formula; functional; remark; barrier height ΦBn [eV]
Ta2Te3(20-1)/trigonal SiO2(10-10) interface; ML-r²SCAN+rVV10 with HSE06 band edges; this method failed a lab check; 3.26
Al(110)/CsCuO(110) interface; ML-r²SCAN+rVV10 with HSE06 band edges; this method failed a lab check; 1.52
Nb2Se3(10-1)/BaO2H2(001) interface; ML-r²SCAN+rVV10 with HSE06 band edges; this method failed a lab check; 4.27
SrMg(110)/BiFeO3(11-20) interface; ML-r²SCAN+rVV10 with HSE06 band edges; this method failed a lab check; 0.79